1. Al, Co at infinite dilution: ML-r²SCAN heat of solution from its element -0.71 eV
2. In [Fm$\bar{3}$m], P at infinite dilution: ML-r²SCAN heat of solution from its element 0.86 eV
3. fcc V, Ti at infinite dilution: ML-r²SCAN heat of solution from its element 0.44 eV
4. Fe [Fm$\bar{3}$m], Sm at infinite dilution: ML-r²SCAN heat of solution from its element 2.98 eV
5. Te [R-3m], dilute Si solute: ML-r2SCAN+rVV10 heat of solution from its element 0.34 eV
6. Cu, Ru at infinite dilution: ML-r²SCAN heat of solution from its element 1.06 eV
7. fcc Mo, Te at infinite dilution: ML-r²SCAN heat of solution from its element 1.50 eV